ML-r²SCAN+rVV10 predicts that BeAg2SnTe2S6 (I-4) has a density of 4.65 g/cm³. ML-r2SCAN gives Sr<sub>6</sub>Cr<sub>2</sub>Cu<sub>4</sub>Pd<sub>2</sub>Pt (P-6m2) a unscreened plasma energy of free electrons of 2.55 eV. ML-r²SCAN shifted to the HSE06 gap predicts that SrHg<sub>2</sub>CdF<sub>8</sub> (I-4m2) has an efficiency of an ideal solar cell 0.5 μm thick by direct absorption of 0.0 %. ML-r2SCAN predicts that La<sub>2</sub>SN (R-3m) has a daylight through a 10 nm film of 87.1 %. ML-r²SCAN+rVV10 gives Sc<sub>7</sub>Zr<sub>2</sub>S<sub>11</sub> (P-3) a states at Fermi level of 0.375 per eV per atom. ML-r2SCAN predicts that Y2PdIr (Pmc21) has a reflectance (550 nm) of 52.9 %. ML-r²SCAN+rVV10 gives Ge18H12Br2N2O (P-1) a hole density of states mass of 2.34 m_e. ML-r2SCAN gives Rh<sub>9</sub>Sn<sub>2</sub>Sb (P4/mmm) a cohesive energy with spin-orbit coupling of 4.91 eV/atom.